Machine-learning estimates, not calculations

With estimated r²SCAN+rVV10, we obtain for cubic LaAlO3(100) on CaWO4(001) a W_sep of 1.6 J/m2.

Calculations on Y(0001) on top of β-YF3-type YF3(111) with estimated r²SCAN+rVV10 (remark: this method failed a lab check: a work of adhesion's change between two substrates) yield a W_sep of 1.21 J/m2.

With estimated r²SCAN+rVV10, we obtain for CuZn(110) on HfO2(−111) (baddeleyite structure) (remark: this method failed a lab check: a work of adhesion's change between two substrates) a W_sep of 0.94 J/m2.

Calculations on V8N(100) on ZnTe(100) with estimated r²SCAN+rVV10 (remark: this method failed a lab check: work of separation) yield a W_sep of 2.27 J/m2.

With estimated r²SCAN+rVV10, we obtain for NbPd3(001) on AlInAs2(001) [zincblende (100)] (remark: this method failed a lab check: work of separation) a W_sep of 2.27 J/m2.

With estimated r²SCAN+rVV10, we obtain for ZnP2(001) on Ar(100) a W_sep of 0.14 J/m2.

With estimated r²SCAN+rVV10, we obtain for Zn(0001) on top of K-terminated cubic perovskite-type KMgF3(001) (remark: this method failed a lab check: a work of adhesion's change between two substrates) a W_sep of 0.24 J/m2.

With estimated r²SCAN+rVV10, we obtain for SiC(110) [F-43m] on NaO(10-10) a W_sep of 1.99 J/m2.